Approximate values from a learned model (not calculations).

- Sc4MgCu in P4/mmm, tetragonal: ML-DFT-r2SCAN elastic constant (C13) 50 GPa
- Cu8Al7CrTe16 in Cm, monoclinic: ML-DFT-PBEsol size of the spin polarisation at Fermi level 78.1 %
- SrVSi2O6 in C2/c, at 300 K: ML-r²SCAN+U heat capacity weighted anharmonic linewidth percent of frequency 1.24
- Zr6MgTe in I4/mmm: ML-DFT-r2SCAN interband ε2 (5 eV) 7.95
- ordered Cs0.5Rb0.5ErO2 in P-6m2, hexagonal: ML-r²SCAN shifted to the HSE06 gap refractive index at 589 nm (across c) 1.92
- ScTa4Al6Pd in R3m, rhombohedral: ML-DFT-r2SCAN (remark: probably metallic, and in good metals electrons carry most of the heat) minimum lattice thermal conductivity 1.10 W/(m K)
- LaAgF4 in P4/mmm, tetragonal: ML-DFT-r2SCAN formation energy with spin-orbit coupling -3.31 eV/atom
- TiAl4Ni3O16 in I41md, tetragonal: ML-r²SCAN+U interband ε2 (1.25 eV) 6.9
- Na3VSe4 in P-43m, Na vacancy, in the growth that favours it most: ML-r²SCAN with HSE06 band edges (remark: further charges may be stable) formation energy with Fermi level at valence band top (charge 0) 1.24 eV
- Na2Te4O13 in P-1, triclinic: ML-DFT-r2SCAN volume 12.8 Å³/atom
- SrNiPdSbAs in P4/nmm: ML-DFT-r2SCAN mean sound speed 2.43 km/s
- Ba3GdFeO6 in R-3c: ML-DFT-r2SCAN gap slope with pressure -7 meV/GPa
- Sr8Y2AlRu3Pt2 in P4/mmm, tetragonal: ML-DFT-r2SCAN lowest plasmon 8.9 eV
- SrMn2PtTe6 in C2/m, monoclinic: ML-DFT-r2SCAN mean sound speed 1.53 km/s
- ZnNb in Fd-3m, cubic: ML-DFT-r2SCAN absorption of a small sphere in water (400 to 700 nm) 11.4 μm²/μm³
- H26C31Cl2O7 in P-42m: ML-r²SCAN+rVV10 shifted to the HSE06 gap birefringence at 589 nm 0.163
- TlAsCl4 in P21/m, monoclinic: ML-r²SCAN+SOC r2SCAN gap with the coupling 3.39 eV
- YNi2Al2 in P4/nmm, tetragonal: ML-DFT-r2SCAN interband ε2 (0.75 eV) 50.5
- Cs2TlSr2Cl7 in I4/mmm, tetragonal: ML-r²SCAN+rVV10 distance to the next valence band 0.020 eV
- ScZnLi2Al2 in P-3m1: ML-DFT-r2SCAN resistivity times mean free path along best axis 13.5 ×10⁻¹⁶ Ω m²
- Ag2Ti in Fddd: ML-DFT-r2SCAN Debye temperature 269 K
- CuZrCrS4 in Imma, orthorhombic: ML-DFT-r2SCAN transverse sound speed 3.06 km/s
- Tc2TiO in Pnna, orthorhombic: ML-DFT-r2SCAN absorption of a small sphere in water (400 to 700 nm) 8.41 μm²/μm³
- Zr2Ta2NbCo6Si16 in P-3, trigonal: ML-DFT-r2SCAN interband ε2 (0.5 eV) 37.6
- C24H16N2 in Cm: ML-r²SCAN+rVV10 zero point energy 209 meV/atom
- Ra6Sn6O19 in R-3: ML-DFT-r2SCAN estimated least direct gap with spin-orbit coupling 1.18 eV
- K12PPb3S14 in Pmc21, orthorhombic: ML-r²SCAN+rVV10 hole mass (along c) 4.2 m_e
- MgNi9In2 in R-3m, rhombohedral: ML-DFT-r2SCAN cohesive energy 4.09 eV/atom
- SrNiGa2O6 in Cmcm, orthorhombic: ML-r²SCAN+U volume 12.5 Å³/atom
- orthorhombic Sb2Se3(100)/cubic Mg2GeO4(110) heterojunction: ML-r²SCAN+rVV10 with HSE06 band edges conduction offset (film less substrate) -1.20 eV
- ordered Sr2.25Ca0.75ScRhO6 in P-1, triclinic: ML-r²SCAN+U shifted to the HSE06 gap estimated onset above band gap 0.161 eV
- BaIn2I8 in Imm2: ML-r²SCAN+U+rVV10 hole mass (along c) 2.65 m_e